Estimates, from a fitted model

For each compound: ML-estimated band gap [eV]; ML-estimated Young's modulus [GPa]; ML-estimated bulk modulus [gigapascals]; ML-estimated static dielectric constant
LiSc(IO3)4: 4.43 52 33.6 12.4
Cu0.46Ag0.04GePb1.75S4: 1.56 47.0 38.5 33.1
Cr4GaAgTe8: 0.27 51 52 13.3
MgSc₂Hg₄Te₈: 0.85 37.8 32.9 19.8
Fe₁.₉₂₄Ti₀.₀₆P₀.₀₀₉₅O₃: 2.19 203 203 22.8
Sn₂SbS₁.₅₈Se₀.₄₂I₃: 1.55 25.1 20.5 34.7
Ga₀.₉Hg₀.₂₇Sb₀.₇₃Te₀.₁: 0.46 68 55 20.1
orthorhombic NaSrPS₄ (Pnma): 3.77 37.7 29.4 9.5
AlAs₀.₆Sb₀.₄: 1.69 92 67 11.1
ErP2BiO8: 4.41 119 93 16.5
PrMg2AgMo6O22: 2.80 73 66 9.8
La₂Cd₃Hg₂SeS₇: 2.15 58 53 17.0
H2Se (Pbcm): 4.13 11.3 8.3 4.92
Pr₂Mo₄O₁₁: 0.84 167 142 21.7
CdTl₂SnSe₄: 1.21 33.1 24.6 23.3
AgTeCl₃: 2.42 19.6 19.9 10.5
Li₀.₅₉₄Na₀.₀₀₆Sn₂As₂: 0.74 55 42.4 23.8
EuNbS₄: 1.53 63 62 15.7
tetragonal Na₂CuP₀.₀₈V₃.₉₂O₁₂ (P4/nbm): 1.93 62 46.5 9.3
Mg₄Re₆S₁₃: 1.00 89 87 13.4
Gd₂TiMgO₆: 4.06 226 157 25.8
CsTl₀.₈₄₅₅Rb₀.₀₄₄₅Cl₃: 2.49 19.0 16.6 10.2
RbNi₀.₃Fe₁.₇As₂: 0.30 60 41.9 14.1
In1.6Cu0.37Se2.63: 1.12 45.5 37.2 11.5